Estimates from a network trained on simulations for possibly hypothetical materials (not first-principles results):

At the ML-DFT-r2SCAN level, tetragonal Ga1 La2 P3 Pd4 (space group P$\bar{4}$m2, no. 115) shows an interband ε2 (0.75 eV) of 35.